Machine-learning estimates, not calculations

Formula; Method; Remark; Work of separation W_sep [J m-2]
body-centered cubic W (100)/cubic Li2AgSb (100); ML-predicted r2SCAN+rVV10; this method failed a lab check: work of separation; 2.4
hexagonal MnSb (10-10)/cubic K2PdCl6 (110); ML-predicted r2SCAN+rVV10; this method failed a lab check: work of separation; 1.1
B2 NdHg (110)/cubic ZrC (100); ML-predicted r2SCAN+rVV10; -; 1.9
Fd-3m LuIr2(100) on P3121 Se(10-10); ML-predicted r2SCAN+rVV10; this method failed a lab check: work of separation; 3.4
P-421c Pd4S(001) on Fd-3m MgSc2S4(110); ML-predicted r2SCAN+rVV10; this method failed a lab check: work of separation; 1.8
MAX-phase Zr2InN (0001)/delafossite PtCoO2 (01-12); ML-predicted r2SCAN+rVV10; -; 4.5
cubic CuI (110)/rhombohedral KPrS2 (10-14); ML-predicted r2SCAN+rVV10; -; 0.4
cubic Laves phase NdMg2 (100)/hexagonal NbN (10-12); ML-predicted r2SCAN+rVV10; -; 3.6
cubic Mo3Si (100)/face-centered cubic Pt (111); ML-predicted r2SCAN+rVV10; -; 4.8
hexagonal VB2 (10-11)/α-BaCu2Se2 (001); ML-predicted r2SCAN+rVV10; this method failed a lab check: work of separation; 1.8
Pnma NiSi(001) on Pm-3m Pd3Sn(110); ML-predicted r2SCAN+rVV10; -; 3.7
cubic InP (110)/orthorhombic inverse perovskite Sr3SiO (001); ML-predicted r2SCAN+rVV10; -; 1.4
monoclinic Cu6Sn5 (001)/face-centered cubic Pt (110); ML-predicted r2SCAN+rVV10; -; 3.7
Cu3Au-type HfIr3 (111)/orthorhombic ScSi (001); ML-predicted r2SCAN+rVV10; -; 4.1
Fm-3m VH2(111) on Fm-3m Ar(111); ML-predicted r2SCAN+rVV10; this method failed a lab check: work of separation; 0.2
orthorhombic HfSi2 (001)/orthorhombic CuTe (001); ML-predicted r2SCAN+rVV10; -; 0.6
cubic Co2MnSi (110)/chalcopyrite AgAlTe2 (101); ML-predicted r2SCAN+rVV10; this method failed a lab check: work of separation; 1.5
cubic RhSi (110)/tetragonal Mo2B (101); ML-predicted r2SCAN+rVV10; -; 4.6
hexagonal Nb2GaC (0001)/B2 ThTe (110); ML-predicted r2SCAN+rVV10; -; 2.9
A15 W (100)/tetragonal InGaP2 (001) [zincblende (100)]; ML-predicted r2SCAN+rVV10; this method failed a lab check: work of separation; 3.4
rhombohedral Ba2NF (0001)/rhombohedral RbHoO2 (10-14); ML-predicted r2SCAN+rVV10; -; 0.6
CsCl-type VTc (110)/CdI2-type PdTe2 (0001); ML-predicted r2SCAN+rVV10; -; 2.4
tetragonal TaP (101)/orthorhombic InI (001); ML-predicted r2SCAN+rVV10; this method failed a lab check: work of separation; 0.9
R-3m Sr3V2O8(01-12) on Ia-3 Gd2O3(110); ML-predicted r2SCAN+rVV10; -; 1.6
NiAl(110) on MoN-ended MoN(11−20) (δ-MoN structure); ML-predicted r2SCAN+rVV10; this method has passed no lab check, and failed one on pairs that react; 2.8
cubic ScPt (110)/tetragonal SnO2 (110); ML-predicted r2SCAN+rVV10; this method failed a lab check: work of separation; 2.4
rhombohedral NaN3 (11-20)/tetragonal CuGaS2 (101); ML-predicted r2SCAN+rVV10; -; 0.9
Fm-3m Th(100) on Pm-3m LaSn3(111); ML-predicted r2SCAN+rVV10; -; 2.1
Fd-3m La2Zr2O7(110) on P21/m HfSe3(001); ML-predicted r2SCAN+rVV10; -; 0.3
Cmc21 Gd3GaO6(110) on Ibam SiS2(010); ML-predicted r2SCAN+rVV10; -; 0.3
monoclinic Pt5Se4 (001)/cubic CdTe (110); ML-predicted r2SCAN+rVV10; this method failed a lab check: work of separation; 0.8
cubic TiC (100)/monoclinic Co2Al9 (001); ML-predicted r2SCAN+rVV10; -; 2.9